Values estimated by a neural network for known or invented materials:

| Formula | Method | Remark | Φ<sub>m</sub>,eff [eV] |
|---|---|---|---|
| a-Al<sub>2</sub>O<sub>3</sub> covered by crystalline Mn<sub>3</sub>Mg | ML-DFT (r2SCAN) | a learned potential made the glass; this method failed a lab check | 3.68 |
| a-Al<sub>2</sub>O<sub>3</sub> covered by Pb<sub>3</sub>Ti | ML-DFT (r2SCAN) | a learned potential made the glass; this method failed a lab check | 4.03 |
| a-HfO<sub>2</sub> covered by Ir<sub>3</sub>Y | ML-DFT (r2SCAN) | a learned potential made the glass; this method failed a lab check | 3.95 |
| a-Al<sub>2</sub>O<sub>3</sub> covered by HfRe | ML-DFT (r2SCAN) | a learned potential made the glass; this method failed a lab check | 3.67 |
| a-ZrO<sub>2</sub> covered by Pt<sub>3</sub>W | ML-DFT (r2SCAN) | a learned potential made the glass; this method failed a lab check | 4.72 |
| a-ZrO<sub>2</sub> covered by CoZn, with 2 O/nm² at the interface | ML-DFT (r2SCAN) | a learned potential made the glass; this method failed a lab check | 4.22 |
| a-HfO<sub>2</sub> covered by crystalline Mo<sub>3</sub>V, with 4.5 O/nm² at the interface | ML-DFT (r2SCAN) | a learned potential made the glass; this method failed a lab check | 4.17 |
| a-HfO<sub>2</sub> covered by MnSi | ML-DFT (r2SCAN) | a learned potential made the glass; this method failed a lab check | 4.09 |
| a-Al<sub>2</sub>O<sub>3</sub> covered by Zr<sub>3</sub>Pt, with 4.5 O/nm² at the interface | ML-DFT (r2SCAN) | a learned potential made the glass; this method failed a lab check | 3.66 |
| PtW on amorphous HfO2 | ML-DFT (r2SCAN) | a learned potential made the glass; this method failed a lab check | 4.39 |
| a-Al<sub>2</sub>O<sub>3</sub> covered by GaRu | ML-DFT (r2SCAN) | a learned potential made the glass; this method failed a lab check | 4.03 |
| a-ZrO<sub>2</sub> covered by crystalline AlPd, with 7 O/nm² at the interface | ML-DFT (r2SCAN) | a learned potential made the glass; this method failed a lab check | 4.12 |
| a-HfO<sub>2</sub> covered by crystalline ReRu, with 7 O/nm² at the interface | ML-DFT (r2SCAN) | a learned potential made the glass; this method failed a lab check | 5.31 |
| a-HfSiO<sub>4</sub> covered by Zr<sub>3</sub>Pt, with 7 O/nm² at the interface | ML-DFT (r2SCAN) | a learned potential made the glass; this method failed a lab check | 3.90 |
| a-HfO<sub>2</sub> covered by LaNb | ML-DFT (r2SCAN) | a learned potential made the glass; this method failed a lab check | 3.30 |
| NNb on amorphous HfO2 | ML-DFT (r2SCAN) | a learned potential made the glass; this method failed a lab check | 3.69 |